Formula, Functional, Remark, ΔVt [V]
amorphous SiO2/HfO2 with an oxide layer of 75% W and 25% Dy, ML-DFT (r2SCAN), a learned potential made the glass; this method failed a lab check; the HfO2 is largely crystalline, -0.201
amorphous SiO2/HfO2 stack with a layer of radium oxide at a cation areal density of 10.9×10¹⁴ cm⁻², ML-DFT (r2SCAN), a learned potential made the glass; this method failed a lab check; the HfO2 is largely crystalline, -1.120
amorphous SiO2/HfO2 with an oxide layer of 75% Ba and 25% Te, ML-DFT (r2SCAN), a learned potential made the glass; this method failed a lab check; the HfO2 is largely crystalline, -1.191
a-SiO2/a-HfO2 (oxide layer: 50% Sr + 50% Ga), ML-DFT (r2SCAN), a learned potential made the glass; this method failed a lab check; the HfO2 is largely crystalline, -0.616